Approximate values: calculated results with some random noise added.

In the case of N on S's site next to Se on S's site in 2H-MoS2 (P63/mmc), the binding energy (positive if they attract) (between neutral defects) from approximate HSE06 is about 0.29 eV.
For a Sc dopant on a Hf site adjacent to a N dopant on an O site (Sc_Hf–N_O) in m-hafnium(IV) oxide, we find the approximate HSE06 binding energy (positive if they attract) (between neutral defects) to be 1.2 eV.
In approximate HSE06, the binding energy (positive if they attract) (between neutral defects) associated with a Sr dopant on a La site adjacent to a F dopant on an O site (Sr_La–F_O) in A-lanthanum sesquioxide (remark: a level of F_O(0) may be missing) is about 5.0 eV.
Evaluating the binding energy (positive if they attract) (between neutral defects) for a vacant O site adjacent to a F dopant on an O site (Va_O–F_O) in tetragonal strontium titanium trioxide (#140) (remark: sensitive to the host's soft mode; the perfect host can distort, which the reference lacks) with approximate HSE06 gives -0.44 eV.
We report the approximate HSE06 binding energy (positive if they attract) (between neutral defects) for a Cl dopant on an O site adjacent to an Al dopant on a Zr site (Cl_O–Al_Zr) in baddeleyite (zirconium(IV) oxide) as about 5.6 eV.
For a vacant N site adjacent to a B dopant on a Ga site (Va_N–B_Ga) in gallium mononitride, we find the approximate HSE06 binding energy (positive if they attract) (between neutral defects) to be 0.55 eV.
System: a P dopant on a Te site adjacent to a Cl dopant on a Te site (P_Te–Cl_Te) in cadmium(II) telluride; functional: approximate HSE06; binding energy (positive if they attract) (between neutral defects): 1.81 eV.
